Calculated results with some random noise added

At the approximate HSE06 level, Ti occupying one Hf site in the first coordination shell of the Mg_Hf substitutional defect in monoclinic HfO2 shows a binding energy (positive if they attract) (Mg_Hf(-2) + Ti_Hf(0) → Mg_Hf–Ti_Hf(-2)) of 0.4 eV.

According to approximate HSE06, Ge on Si's site next to interstitial O in α-quartz SiO2 has a fixed-charge binding energy for Ge_Si(0) + O_i(+1) + h⁺ → Ge_Si–O_i(+2) of 1.26 eV.

According to approximate HSE06, a complex of F on the C site and Ge replacing a Si atom in 4H-SiC has a binding energy (positive if they attract) (F_C(0) + Ge_Si(0) → F_C–Ge_Si(0)) of 0.66 eV.

According to approximate HSE06, a complex of Ga at a Si site and a Cu atom at an interstitial site in diamond cubic Si (Fd-3m) has an energy released by the reaction Ga_Si(-1) + Cu_i(+1) → Ga_Si–Cu_i(0) of 0.68 eV.